Estimates from a network trained on simulations for real and hypothetical materials (not calculations)

With ML-HSE06 + spin-orbit coupling, we obtain for the In$_{0.375}$Ga$_{0.625}$As$_{0.8125}$Sb$_{0.1875}$/InAs heterojunction (substrate: InP(001)) (remark: this method failed a lab check) a conduction band offset ΔE$_{c}$ (positive if lower in In$_{0.375}$Ga$_{0.625}$As$_{0.8125}$Sb$_{0.1875}$) of -0.2 eV.
With ML-r2SCAN+rVV10, we obtain for a dilute Mo impurity in rhombohedral Sb (R-3m, no. 166) an enthalpy of dissolution of the solute from its elemental form of 2.3 eV.
Calculations on the (010) facet of orthorhombic O$_{2}$Ba$_{3}$ (Immm, no. 71) with ML-r2SCAN yield an E$_{vac}$ − E$_{F}$ of 2.3 eV.
With ML-r2SCAN+rVV10, we obtain for a neutral sulfur-site vacancy in rhombohedral Bi$_{3}$SbS$_{6}$ (R-3m, no. 166) (at the S-rich extreme) a defect formation enthalpy ΔH$_{f}$ of 1.6 eV.
With ML-r2SCAN+rVV10, we obtain for monoclinic Sb$_{3}$Te$_{2}$S$_{8}$ (C2/m, no. 12) a ΔH$_{f}$ of -0.1 eV per atom.
With ML-r2SCAN+rVV10 with HSE06 band edges, we obtain for Cu(111) on Ga2O3(100) (β-gallia structure) a Schottky barrier Φ$_{n}$ of 0.6 eV.
With ML-r2SCAN, we obtain for a-Mg$_{31}$Co$_{28}$P$_{32}$Si$_{9}$ (remark: a learned potential made the glass) a formation energy per atom of -0.4 eV per atom.
With ML-r2SCAN with HSE06 band edges, we obtain for Si on Ga's site in CuGa3As2Se2 (P-4m2) (remark: further charges may be stable) a charge-state transition level (0/1+) referenced to the VBM of 1.0 eV.
Calculations on Ba3TaSb3O (Pnma) with ML-HSE06 yield an estimated E$_{gap}$ of 1.3 eV.
With ML-DD-RSH-CAM, we obtain for a bromine atom occupying a sulfur lattice site in monoclinic Sb$_{2}$AsS$_{2}$ (C2/m, no. 12) (remark: further charges may be stable) a charge-state transition level (0/1+) referenced to the VBM of 0.6 eV.
With ML-r2SCAN, we obtain for cubic LaHfPd$_{2}$ (Fd-3m, no. 227) a ΔH$_{f}$ of -0.6 eV per atom.
With ML-r2SCAN, we obtain for triclinic Ca$_{2}$EuSi$_{3}$O$_{9}$ (P-1, no. 2) an ε$_{s}$ of 9.
With ML-r2SCAN, we obtain for Ba2CrO5 (C2/m) an ε$_{s}$ of 11.
With ML-r2SCAN, we obtain for the (111) facet of cubic BaLaAl$_{4}$ (F-43m, no. 216) an E$_{vac}$ − E$_{F}$ of 2.3 eV.
Calculations on rhombohedral LaPt$_{2}$Zn (R-3m, no. 166) with ML-r2SCAN yield a B$_{0}$ of 119 GPa.
With ML-r2SCAN+rVV10, we obtain for a-Si$_{48}$C$_{34}$Ta$_{18}$ (density 2.467 g/cm³) (remark: a learned potential made the glass) a Young's modulus (Y) of 188 GPa.